Machine-learning estimates, not calculations

Q: What does surrogate r2SCAN give for diffusing Pd interstitials in charge state 0 in GaP (zinc-blende)?
A: The long-range migration barrier is 0.45 eV.

Q: What does ML-estimated r2SCAN give for the Pd interstitial in charge state +1 in GaAs (space group F-43m) (zinc-blende)?
A: The migration energy is 0.27 eV.

Q: What does ML-predicted HSE06 give for La on Hf's site next to interstitial N in monoclinic HfO2?
A: The binding energy of the neutral pair is 2.55 eV.

Q: What does estimated HSE06 give for a complex of Lu substituting for In and interstitial Cr in bixbyite In2O3?
A: The binding energy (positive if they attract) (Fermi level at the conduction band's bottom) is 0.08 eV.

Task: estimate the ML-r2SCAN result for the -2 state of Nb_Al + V_Al complex in Al2O3 (space group C2/m) (θ-phase).
Answer: long-range migration barrier 2.96 eV

Task: estimate the ML-HSE06 result for Si in place of one C atom beside a B_C substitution in diamond.
Answer: binding energy (positive if they attract) (B_C(-1) + Si_C(0) → B_C–Si_C(-1)) -1.37 eV

Q: What does ML-predicted HSE06 give for a nearest-neighbor pair of zinc on the indium site and sodium substituting for indium in zinc-blende InP?
A: The pair binding energy (Na_In(-2) + Zn_In(-1) → Na_In–Zn_In(-3)) is -0.55 eV.

Q: What does ML-HSE06 give for Mn on interstitial sites with charge +1 in wurtzite GaN?
A: The hopping barrier for long-range diffusion is 1.27 eV.

Q: What does ML-estimated HSE06 give for the S_O-Zn_Si complex in α-quartz SiO2 (remark: shallow levels aren't counted)?
A: The energy of the +3/+2 transition below the conduction band bottom is 7.22 eV.

Q: What does estimated HSE06 give for Ta on the Si sublattice next to an empty N lattice site in Si2N2O (space group Cmc21) (remark: shallow levels aren't counted)?
A: The transition level above valence band (0/-1) is 4.68 eV.

Q: What does surrogate HSE06 give for a nearest-neighbor pair of a Ni atom occupying a Ti site and Na replacing a Sr atom in tetragonal SrTiO3 (remark: shallow levels aren't counted)?
A: The position of the 0/-1 level above the VBM is 0.5 eV.

Q: What does ML-HSE06 give for interstitial Fe directly beside N on the O sublattice in anatase TiO2 (remark: shallow levels aren't counted)?
A: The ε(+7/+1) − E_V is 1.9 eV.

Q: What does estimated HSE06 give for a complex of Ba at a Zr site and Te replacing an O atom in monoclinic ZrO2?
A: The defect-pair binding energy for Ba_Zr(0) + Te_O(+2) → Ba_Zr–Te_O(+2) is 2.7 eV.

Q: What does ML-predicted r2SCAN give for N in interstitial configuration carrying total charge 0 in Si (diamond-cubic)?
A: The activation energy for migration is 1.14 eV.

Task: estimate the ML-predicted DFT-HSE06 result for As on C's site next to vanadium (V, which isn't a vacancy) on C's site in 3C-SiC (space group F-43m) (remark: shallow levels aren't counted).
Answer: transition level above valence band (+2/+1) 1.48 eV

Q: What does ML-estimated r2SCAN give for Mo atom at an interstitial site [+6] in rutile GeO2?
A: The activation energy for migration is 1.72 eV.

Task: estimate the ML-HSE06 result for a complex of the K-on-Si substitution and F at an interstitial site at nearest-neighbour separation in zinc-blende SiGe (space group F-43m) (an ordered alloy).
Answer: pair binding energy at total charge +2 0.8 eV

Task: estimate the estimated HSE06 result for a nearest-neighbor pair of substitutional Ti on the Zr sublattice and K in place of one Hf atom in Hf0.5Zr0.5O2 in hafnia's polar orthorhombic form, with Hf and Zr in alternate (001) planes (remark: shallow levels aren't counted).
Answer: transition level for -1/-3 relative to the VBM 1.83 eV

Q: What does ML-estimated HSE06 give for a Hf atom occupying a Mg site paired with a S_O substitution in B1 MgO (remark: shallow levels aren't counted)?
A: The +2/+1 thermodynamic level below the CBM is 1.42 eV.

Task: estimate the ML-HSE06 result for vacancy-mediated C diffusion in ZrSiO4 (space group I41/amd) (zircon-type, on O's site, paired with a vacancy of O, charge -2).
Answer: long-range migration barrier 3.96 eV

Q: What does ML-HSE06 give for Re on the Zn site next to Te on the O site in InGaZnO4 (space group P2/m) (an ordered alloy)?
A: The equilibrium binding energy at mid-gap is 0.13 eV.

Task: estimate the ML-HSE06 result for one Na atom in place of a host Zn atom in the first coordination shell of Si substituting for Zn in zinc-blende ZnS.
Answer: binding energy (positive if they attract) (Na_Zn(-1) + Si_Zn(+2) → Na_Zn–Si_Zn(+1)) 1.04 eV

Task: estimate the ML-estimated HSE06 result for substitutional tin on the zinc sublattice next to a nitrogen atom at an interstitial site in wurtzite ZnO (remark: shallow levels aren't counted).
Answer: +2/+1 level, VBM-referenced 0.46 eV

Task: estimate the ML-HSE06 result for the Na_Al-Y_Al complex in wurtzite AlN.
Answer: fixed-charge binding energy for Na_Al(0) + Y_Al(0) → Na_Al–Y_Al(0) 0.21 eV